crystal; theory; remark; energy per unit area required to separate the layers [J/m²]
double-layer RbF(H2O)2; ML-r2SCAN+rVV10; this method failed a lab check; 0.55